Estimates for ideal, clean interfaces

Task: estimate the ML-predicted r²SCAN+rVV10 result for a BaF2(111) (Fm-3m)/Ba5Nb4O15(0001) (P-3m1) junction.
Answer: separation work 0.43 J m⁻²

Task: estimate the ML-predicted r²SCAN+rVV10 result for a TiN(100) (Fm-3m)/TiH2(101) (I4/mmm) junction.
Answer: separation work 1.54 J m⁻²

Q: What does ML-predicted r²SCAN+rVV10 give for a CaIn2P2(10-10) (P6_3/mmc)/ZnSe(110) (F-43m) junction?
A: The separation work is 0.67 J m⁻².

Q: What does ML-predicted r²SCAN+rVV10 give for I4/mmm K2HgO2(110) on R-3m CsICl2(10-11)?
A: The separation work is 0.3 J m⁻².

Task: estimate the ML-predicted r²SCAN+rVV10 result for a TbHg(110) (Pm-3m)/Zr(10-11) (P6_3/mmc) junction.
Answer: separation work 2.74 J m⁻²

Task: estimate the ML-predicted r²SCAN+rVV10 result for an Ag(100) (Fm-3m)/NbB(010) (Cmcm) junction.
Answer: separation work 2.81 J m⁻²

Q: What does ML-predicted r²SCAN+rVV10 give for a Dy(10-10) (P6_3/mmc)/SrAl4O7(100) (C2/c) junction (remark: this method failed a lab check: work of separation)?
A: The separation work is 1.76 J m⁻².

Q: What does ML-predicted r²SCAN+rVV10 give for a ZnSnP2(110) (I-42d)/AlGaAs2(100) (P-4m2) [zincblende (110)] junction?
A: The separation work is 1.98 J m⁻².

Q: What does ML-predicted r²SCAN+rVV10 give for a TbAs(100) (Fm-3m)/Sb2Se3(101) (Pnma) junction (remark: this method failed a lab check: work of separation)?
A: The separation work is 0.5 J m⁻².

Q: What does ML-predicted r²SCAN+rVV10 give for a ThSe(100) (Fm-3m)/Os(10-10) (P6_3/mmc) junction?
A: The separation work is 3.74 J m⁻².

Q: What does ML-predicted r²SCAN+rVV10 give for a NbO(110) (Pm-3m)/Sr2GeSe4(010) (Ama2) junction (remark: this method failed a lab check: work of separation)?
A: The separation work is 1.57 J m⁻².

Q: What does ML-predicted r²SCAN+rVV10 give for a C(111) (Fd-3m)/Ca3SiO(001) (Pnma) junction?
A: The separation work is 1.8 J m⁻².

Q: What does ML-predicted r²SCAN+rVV10 give for a FeAl3Si2(001) (Pbcn)/TbAs(100) (Fm-3m) junction?
A: The separation work is 1.93 J m⁻².

Task: estimate the ML-predicted r²SCAN+rVV10 result for Pb(001) bonded to V2C(110) (remark: this method has passed no lab check, and failed one on pairs that react).
Answer: ideal work of separation (W_sep) 2.08 J m⁻²

Task: estimate the ML-predicted r²SCAN+rVV10 result for a TiAl(101) (P4/mmm)/MgWO4(010) (P2/c) junction (remark: this method failed a lab check: work of separation).
Answer: separation work 1.49 J m⁻²

Task: estimate the ML-predicted r²SCAN+rVV10 result for an YAg(111) (Pm-3m)/NbAu2(11-20) (P6/mmm) junction.
Answer: separation work 3.06 J m⁻²